## Ba3ScBi3 (space group Cm), temperature: 300
ML-DFT (r2SCAN) results
mean lattice thermal conductivity with one isotope of each element at 300 K by the Boltzmann equation in r2SCAN: 0.76 W/(m K)

## ThSe2 (space group Pa-3)
ML-hybrid DFT (HSE06) results
estimated band gap: 1.74 eV

## Y3Ni6Si5 (space group Immm)
ML-DFT (r2SCAN) results
plasma frequency: 3.13 eV

## Y2SiO5(−111)–Sb(0001) interface
ML-r2SCAN+rVV10 with HSE06 band edges results
electron barrier: 3.48 eV

## Th2Zr2N3 (space group C2/m)
ML-DFT-PBEsol results
estimated band gap: 0.00 eV

## SrBeBiH (space group P-3m1)
ML-DFT (r2SCAN) results
electron effective mass: 0.43 m_e

## glassy Si4Sb33Te14S49
ML-r2SCAN+D3 results
remark: a learned potential made the glass
formation energy: -0.22 eV/atom

## Mn2AgAl (space group I212121)
ML-DFT (r2SCAN) results
plasma frequency: 2.73 eV

## solid solution of hydrogen in copper at a temperature of 500 K
ML-DFT (r2SCAN) results
free energy of segregation to grain boundaries: -0.22 eV

## Ca4Ni6Sb10O35 (space group Pa-3)
ML-hybrid DFT (HSE06) results
estimated band gap: 3.12 eV

## SrCO3 (space group Pmmn), O_i defect, under the most favorable growth conditions for the defect
ML-r2SCAN with HSE06 band edges results
remark: further charges may be stable
formation energy with Fermi level in mid gap: 1.47 eV

## Fe2CdGeSe4 (space group I-42m)
ML-hybrid DFT (HSE06) results
estimated band gap: 1.58 eV